ML-DFT-r2SCAN predicts that Li2HgBr4 (Fd-3m) has an electronic permittivity by r2SCAN of 4.0.
ML-DFT-HSE06 gives K2PdF6 (Fm-3m) an electronic permittivity of 2.2.
ML-DFT-r2SCAN predicts that BaZnAsH (P4/nmm) has an electronic permittivity by r2SCAN of 9.
ML-DFT-PBEsol gives Li3Ti3Ga3GePb2O18 (P-3) an electronic permittivity of 5.2.
ML-DFT-r2SCAN predicts that Na2Mg9Al2SiAs4P6 (P-1) has an electronic permittivity by r2SCAN of 7.3.
ML-r2SCAN and r2SCAN+rVV10 gives Ba6N2Te3 (I4/mmm) an electronic permittivity of 6.0.
ML-DFT-HSE06 gives Cs2Rb7Sr2Ge2Cl17 (P-4m2) an electronic permittivity of 2.6.
ML-DFT-r2SCAN predicts that AlB3N4 (P-43m) has an electronic permittivity of 4.6.
ML-DFT-r2SCAN gives SrAg2GeS4 (I222) an electronic permittivity by r2SCAN of 6.1.
ML-DFT-r2SCAN predicts that CaSn6In3IrTe6 (R3) has an electronic permittivity by r2SCAN of 21.
ML-DFT-r2SCAN gives Y4Si7Bi8PbO33 (P1) an electronic permittivity of 4.2.
ML-DFT-r2SCAN gives CdCa(CO3)2 (Pmc21) an electronic permittivity of 2.9.
ML-DFT-r2SCAN gives Li3PS4 (P-43m) an electronic permittivity by r2SCAN of 3.6.
ML-DFT-r2SCAN gives Sr3Ta2Te3O14 (Cmcm) an electronic permittivity of 4.3.
ML-DFT-HSE06 predicts that EuBi3Br2Cl2O4 (Cc) has an electronic permittivity of 5.2.
ML-DFT-HSE06 gives Y2Zn2O5 (Pc) an electronic permittivity of 3.7.